monolayer BiOI supported on CoSi2(110)
functional: ML-r2SCAN+rVV10 with HSE06 band edges
remark: this method failed a lab check
electron Schottky barrier: -0.26 eV

monolayer ZrNCl supported on Pb(110)
functional: ML-r2SCAN+rVV10 with HSE06 band edges
remark: this method failed a lab check
electron Schottky barrier: 0.13 eV

monolayer PbI2 supported on Pd(111)
functional: ML-r2SCAN+rVV10 with HSE06 band edges
remark: this method failed a lab check
electron Schottky barrier: 0.66 eV

monolayer SnS2 supported on RuAl(110)
functional: ML-r2SCAN+rVV10 with HSE06 band edges
remark: this method failed a lab check
electron Schottky barrier: 0.77 eV

monolayer BiOI on graphite
functional: ML-r2SCAN+rVV10 with HSE06 band edges
remark: this method failed a lab check
electron Schottky barrier: -0.15 eV

monolayer Sb2Te3 supported on Bi(01-12)
functional: ML-r2SCAN+rVV10 with HSE06 band edges
remark: this method failed a lab check
electron Schottky barrier: -0.15 eV

monolayer BiOI supported on Zn(0001)
functional: ML-r2SCAN+rVV10 with HSE06 band edges
remark: this method failed a lab check
electron Schottky barrier: -0.33 eV

monolayer HfSe2 on Sn(101)
functional: ML-r2SCAN+rVV10 with HSE06 band edges
remark: this method failed a lab check
electron Schottky barrier: 0.23 eV

monolayer Bi2Se3 supported on Ta2Se
functional: ML-r2SCAN+rVV10 with HSE06 band edges
remark: this method failed a lab check
electron Schottky barrier: -0.78 eV

monolayer WSSe (S side down) supported on IrO2(110)
functional: ML-r2SCAN+rVV10 with HSE06 band edges
remark: this method failed a lab check
electron Schottky barrier: 1.41 eV

monolayer GaS supported on ZrSiTe
functional: ML-r2SCAN+rVV10 with HSE06 band edges
remark: this method failed a lab check
electron Schottky barrier: 1.33 eV

monolayer PbI2 supported on VSe2
functional: ML-r2SCAN+rVV10 with HSE06 band edges
remark: this method failed a lab check
electron Schottky barrier: 0.95 eV